Machine-learning estimates, not calculations

* cubic KBr (110) covered by D022 NbGa3 (101): estimated r2SCAN+rVV10 (remark: this method failed a lab check: work of separation) work of separation 0.52 J/m²
* tetragonal HfO2 (101) covered by hexagonal Ho (0001): estimated r2SCAN+rVV10 (remark: this method failed a lab check: work of separation) work of separation 2.22 J/m²
* L12 Ni3Si (111) covered by cubic ErSb (100): estimated r2SCAN+rVV10 work of separation 2.27 J/m²
* Ca(111) on Mo-ended Mo3Si(001) (A15 structure): estimated r2SCAN+rVV10 (remark: this method has passed no lab check, and failed one on pairs that react) work of separation 2.21 J/m²
* cubic YZn (111) covered by pyrite-type PdAs2 (111): estimated r2SCAN+rVV10 work of separation 3.55 J/m²
* P42/mnm MgSb2O6(001) on P42/mnm SnO2(110): estimated r2SCAN+rVV10 work of separation 1.97 J/m²
* cubic FeNi3 (111) covered by tetragonal FePt (001): estimated r2SCAN+rVV10 work of separation 4.62 J/m²
* cubic YZn (110) covered by fcc Al (111): estimated r2SCAN+rVV10 work of separation 2.26 J/m²
* P63/mmc Ti2AlN(0001) on Pm-3m Sr3BiN(110): estimated r2SCAN+rVV10 (remark: this method failed a lab check: work of separation) work of separation 1.14 J/m²
* Au (111)/rock salt-type KBr (110) stack: estimated r2SCAN+rVV10 (remark: this method failed a lab check: a work of adhesion's change between two substrates) work of separation 0.48 J/m²
* Pm-3m Pd3Sn(110) on Pnma La2TiO5(100): estimated r2SCAN+rVV10 (remark: this method failed a lab check: work of separation) work of separation 1.47 J/m²
* rhombohedral Ca2AsI (10-14) covered by L21 Co2FeAl (100): estimated r2SCAN+rVV10 (remark: this method failed a lab check: work of separation) work of separation 1.63 J/m²